Compound & Symmetry & Case & Functional & Deepest defect transition level, from the nearer of the VBM and CBM [eV] \\
\hline
Sn$_{2}$Mg$_{2}$Sb$_{3}$As & P$\bar{1}$, No. 2 & Ga$_{Sn}$ defect & ML-r2SCAN+rVV10, against HSE06's band edges & 0.12 \\
SrO & P6$_{3}$/mmc, No. 194 & H$_{i}$ defect & ML-r2SCAN, against HSE06's band edges & 1.4 \\
ZnIn2SnO6 & R3 & V on In's site & ML-r2SCAN, against HSE06's band edges & 1.2 \\
CdMgGe$_{2}$P$_{4}$ & I$\bar{4}$, No. 82 & Ga$_{Ge}$ defect & ML-r2SCAN, against HSE06's band edges & 0.21 \\
BaSb2O6 & P-31m & interstitial H & ML-r2SCAN, against HSE06's band edges & 0.8 \\
HfSrO$_{3}$ & I4/m, No. 87 & In$_{Hf}$ defect & ML-r2SCAN, against HSE06's band edges & 1.1 \\
As2Te3 & P21/c & interstitial Sn & ML-r2SCAN+rVV10, against HSE06's band edges & 0.44 \\
Y11Nb3O24 & P1 & Ir on Y's site & ML-r2SCAN, against HSE06's band edges & 2.1 \\